Throughout this document, values are a machine-learned model's estimates of what the named functional would produce, not calculations or measurements. Some random noise has been added.

Based on ML-r2SCAN, the relaxed work of separation (cost per unit area of detaching the film, with the impurity on the more favourable face) for Pd2Si(11-21) (Fe2P structure) coated with Sn(100), with 1/2 ML of B at the boundary (remark: not checked against measurements) is estimated at about 1.1 J/m2.
We consider Pb(111) in contact with CrB-type NbB(010) across an interface containing Zr at a dose of 1.1e15 cm^-2 (remark: not checked against measurements), for which the ML-r2SCAN relaxed film-substrate work of separation is 2.6 J/m2.
For the Au(111)/rock salt-type KCl(001) junction incorporating 0.62 ML of Cl (remark: this method failed a lab check: a work of adhesion's change between two substrates), we find the ML-r2SCAN+rVV10 relaxed work of separation to be about 0.4 J/m2.
The ML-r2SCAN separation energy per unit area (after relaxation, impurity kept on the side that minimizes the energy) for N-ended ε-Fe2N-type Ta2N(11-21) covered first with 9.8 atoms/nm² of P and then with AgMg(110) (remark: not checked against measurements) is 1.0 J/m².
For reference, the ML-r2SCAN work of separation (relaxed separated slabs minus the joined interface, per unit area, with the impurity on its preferred side) for the Au(001)-on-rock salt-type TiN(001) interface carrying S at a dose of 1.4e15 cm^-2 (remark: not checked against measurements) is 0.2 J/m².
Note on a layer of NiAl(110) on a substrate of Ta-ended Ta2B(001) (CuAl2 structure) with N at a dose of 7.5e14 cm^-2 sandwiched between them (remark: this method has passed no lab check, and failed one on pairs that react): interfacial work of separation with ML-r2SCAN+rVV10 is 2.01 J/m2.
The value we adopt for the ML-r2SCAN+rVV10 work of separation (relaxed separated slabs minus the joined interface, per unit area, with the impurity on its preferred side) of Ta(110) bonded to Fe2P-type Pd2Si(10-11) with Cl at a coverage of 0.91 ML in between (remark: this method has passed no lab check, and failed one on pairs that react) is 0.61 J/m².
ML-r2SCAN relaxed separation work (lower of the values for leaving the impurity on the film or on the substrate) for rhenium diboride-type ReB2(10-10) coated with NiAl(110), with C at an areal density of 3.5 nm^-2 at the boundary (remark: not checked against measurements): about 2.81 J/m².
For the interface between Pt(111) and β-YF3-type YF3(010) containing 11.7 atoms/nm² of O (remark: this method failed a lab check: a work of adhesion's change between two substrates), the impurity-modified work of separation expected from ML-r2SCAN+rVV10 is 0.4 J/m².
[ML-r2SCAN] The relaxed work of adhesion for Pd(001) deposited over 0.89 ML of B on delafossite-type PtCoO2(01-12) (remark: not checked against measurements) is 1.7 J/m2.
Going by ML-r2SCAN, the relaxed separation energy per unit area for the Pd(001)/polar orthorhombic hafnia-type ZrO2(110) interface after the addition of a sheet density of 4.5e14 H atoms per cm² (remark: not checked against measurements) should be 0.9 J/m2.
The predicted relaxed adhesion energy (work per area to split the interface, minimized over which surface keeps the impurity) for a layer of Pb(001) on a substrate of TaN-ended ε-TaN-type TaN(11-21) with an amount of Al equivalent to 1.11 ML sandwiched between them (remark: this method has passed no lab check, and failed one on pairs that react), using ML-r2SCAN+rVV10, is 1.19 J/m2.
We report the ML-r2SCAN+rVV10 separation energy per unit area (after relaxation, impurity kept on the side that minimizes the energy) for TiAl(101) on TaN-ended ε-Fe2N-type Ta2N(11-21) with Si at an areal density of 8.8 nm^-2 trapped beneath the film (remark: this method has passed no lab check, and failed one on pairs that react) as about 3.0 J/m².
Going by ML-r2SCAN, the impurity-modified work of separation for TaN(001) (rock salt structure) covered first with N at a dose of 5.2e14 cm^-2 and then with CuZn(110) (remark: not checked against measurements) should be about 1.4 J/m².
The work of separation after relaxation for CuAu(101)/ZrO2(001) (tetragonal zirconia structure) with O at an areal density of 7.0 nm^-2 between film and substrate (remark: this method failed a lab check: a work of adhesion's change between two substrates), according to ML-r2SCAN+rVV10, is about 1.3 J/m2.
Our ML-r2SCAN estimate of the work of separation for an interface holding B at an areal density of 4.5 nm^-2 between Y(0001) and β-YF3-type YF3(010) (remark: not checked against measurements) is 0.67 J/m².
The table lists the ML-r2SCAN+rVV10 film-substrate work of separation (including relaxation, with the impurity remaining on the surface where it is more stable) for Co2Si-type Ni2Si(210) covered first with F at 1/4 monolayer coverage and then with In(101) (remark: this method has passed no lab check, and failed one on pairs that react) as 1.8 J/m².
